## O3Sr2Zn (Pnma), substitutional La on the Sr site (LaSr)
ML-r2SCAN with HSE06 band edges results
remark: further charges may be stable
transition level above valence band (+1/0): 4.3 eV

## iridium (Fm-3m), dilute limit of Sc doping
ML-r2SCAN results
heat of solution from its element: -2.4 eV

## K2Se3 (Cmc21), (110) surface, from the bulk band edges
ML-HSE06 results
ionization energy: 4.8 eV

## TaTiV4 (F-43m), (110) slab
ML-r2SCAN results
surface energy: 2.6 J/m²

## Ca5Si3 in contact with SiGe(001)
ML-r2SCAN with HSE06 band edges results
remark: this method failed a lab check
electron barrier: 0.6 eV

## Pt (Fm-3m), dilute P solute
ML-r2SCAN results
heat of solution from its element: 0.4 eV

## MgNiPtS4Zn (P42nm), (110) slab
ML-r2SCAN results
surface energy: 0.7 J/m²

## BaO10W3 (Cmc21)
ML-r2SCAN+U results
static dielectric constant: 42

## GeSi (P-3m1), (0001) slab
ML-r2SCAN results
surface energy: 1.4 J/m²

## amorphous Si0.52B0.39P0.09O1.85
ML-r2SCAN+rVV10 results
remark: a learned potential made the glass
density: 2.1 g/cm³

## Bi3Ca3Rh (Cmcm), interchange of one Bi atom and one Rh atom, charge: 0
ML-r2SCAN results
energy to exchange two nearby atoms: 1.7 eV

## Li16N8Nb2O (R-3), (01-12) slab, from the bulk band edges
ML-r2SCAN results
ionization energy: 3.9 eV

## Au2CuHf4RhSi4 (P-31m)
ML-r2SCAN results
bulk modulus: 162 GPa

## CaBi2Se2F4 (I4/mmm)
ML-r2SCAN results
hole mass: 0.5 m_e

## AgBaLaS3 (C2/m)
ML-HSE06 results
estimated band gap: 1.8 eV

## amorphous B0.9Al0.1O1.5 on SiGe
ML-r2SCAN with hybrid band edges results
remark: a learned potential made the glass; this method failed a lab check
electron barrier: 4.0 eV